compound  functional  remark  result
In₀.₉₃₇₅Al₀.₀₆₂₅As₀.₇₅Sb₀.₂₅/InAs₁₋ₓPₓ (x = 0.3125) on a (001) InAs substrate  ML-HSE06+SOC  this method failed a lab check  valence-band edge of In₀.₉₃₇₅Al₀.₀₆₂₅As₀.₇₅Sb₀.₂₅ above that of InAs₀.₆₈₇₅P₀.₃₁₂₅ 0.34 eV
In0.125Ga0.875As/Hg0.25Zn0.5Cd0.25S on Zn0.1875Mg0.8125S(110)  ML-HSE06+SOC  this method failed a lab check  valence-band edge of In₀.₁₂₅Ga₀.₈₇₅As above that of Hg₀.₂₅Zn₀.₅Cd₀.₂₅S 1.35 eV